A fitted model's guesses for known or invented materials (not first-principles results).

Task: estimate the ML-r2SCAN+rVV10 result for the (010) facet of CuK3P4O12·4H2O in #44.
Answer: ionization energy 5.27 eV

Task: estimate the ML-r²SCAN result for the (101) facet of Rb2CaO2 in #122.
Answer: ionization energy 2.13 eV

Task: estimate the ML-r²SCAN result for the (100) surface of NdP5 in P21/m (remark: 4f levels left out).
Answer: ionization energy 4.10 eV

Task: estimate the ML-r²SCAN result for the (110) facet of CdBeTe2 in #65.
Answer: ionization energy 5.54 eV

Task: estimate the ML-GGA-PBEsol result for the (332) facet of NaYZn2F8 in #97.
Answer: ionization energy 7.93 eV

Task: estimate the ML-r²SCAN result for the (11-1) surface of HoMoO4Br in P-1 (remark: 4f levels left out).
Answer: ionization energy 7.46 eV

Task: estimate the ML-r2SCAN+U result for the (110) facet of CuFeGaO4 in #74.
Answer: ionization energy 5.66 eV

Task: estimate the ML-r2SCAN+rVV10 result for the (01-12) facet of NaAl2TaN4 in #166.
Answer: ionization energy 4.46 eV

Q: What does ML-r2SCAN+rVV10 give for the (010) facet of SrCa2Si3O9 in #2?
A: The ionization energy is 6.08 eV.

Task: estimate the ML-r2SCAN+U+rVV10 result for the (111) surface of Cd4Ni3O10 in P21/c.
Answer: ionization energy 6.15 eV

Q: What does ML-r²SCAN give for the (2-1-12) facet of MnGaIO6 in #163?
A: The ionization energy is 6.06 eV.

Task: estimate the ML-r²SCAN result for the (100) facet of Cr3Se2O12 in #60.
Answer: ionization energy 7.37 eV

Q: What does ML-r²SCAN give for the (010) facet of La2ScAlS6 in #14?
A: The ionization energy is 6.26 eV.

Task: estimate the ML-r²SCAN result for the (100) facet of Hg2WO3(SeO3) in #57.
Answer: ionization energy 6.71 eV

Task: estimate the ML-r2SCAN+rVV10 result for the (20-23) surface of BaTe in P-3m1.
Answer: ionization energy 4.45 eV

Task: estimate the ML-r²SCAN result for the (100) facet of BaBiBSe4 in #2.
Answer: ionization energy 5.32 eV

Task: estimate the ML-r²SCAN result for the (100) facet of Y2S3 in #62.
Answer: ionization energy 6.38 eV

Task: estimate the ML-r²SCAN result for the (11-20) facet of Na2CaHf2N4 in #166.
Answer: ionization energy 2.97 eV

Q: What does ML-r2SCAN+rVV10 give for the (0001) facet of ordered In0.5Ga0.5Te in #164?
A: The ionization energy is 5.12 eV.

Q: What does ML-r2SCAN+rVV10 give for the (001) surface of NdOF in P4/nmm (remark: 4f levels left out)?
A: The ionization energy is 6.67 eV.

Q: What does ML-r²SCAN give for the (210) surface of LiLaSe2 in P41212?
A: The ionization energy is 5.27 eV.

Q: What does ML-r2SCAN+rVV10 give for the (10-16) surface of La4As2Te3 in P-3m1?
A: The ionization energy is 4.69 eV.

Task: estimate the ML-r²SCAN result for the (101) facet of ordered In0.75Ga0.25S in #6.
Answer: ionization energy 5.69 eV

Q: What does ML-r²SCAN give for the (001) facet of ZrSiO4 in #88?
A: The ionization energy is 7.82 eV.

Q: What does ML-r²SCAN give for the (021) facet of Be3SnSe4 in #65?
A: The ionization energy is 5.19 eV.

Task: estimate the ML-r2SCAN+rVV10 result for the (110) facet of RbTiO(AsO4) in #33.
Answer: ionization energy 5.96 eV

Task: estimate the ML-r²SCAN result for the (102) facet of MgZn2GeO4 in #121.
Answer: ionization energy 5.08 eV

Q: What does ML-r²SCAN give for the (001) facet of K2Mg3SiP4 in #72?
A: The ionization energy is 2.48 eV.

Q: What does ML-r²SCAN give for the (110) facet of Na2CuTaTe4 in #111?
A: The ionization energy is 4.34 eV.

Task: estimate the ML-r2SCAN+rVV10 result for the (102) facet of AlGe4BN2O8 in #82.
Answer: ionization energy 6.66 eV

Task: estimate the ML-r2SCAN+U result for the (100) facet of ordered Mg1.5Hg0.5CuF6 in #35.
Answer: ionization energy 8.29 eV

Task: estimate the ML-r2SCAN+rVV10 result for the (10-1) facet of Sn2TeO in #14.
Answer: ionization energy 4.66 eV